A fitted model's guesses for possibly hypothetical materials (not calculations):

orthorhombic Zn$_2$VF$_6$ (Ima2, No. 46) / ML-r2SCAN+U / Θ$_{CW}$: -5 K
monoclinic K$_4$Na$_2$TeO$_6$ (P2$_1$/c, No. 14) / ML-DFT-r2SCAN / crystallographic density D$_x$: 3.5 g cm⁻³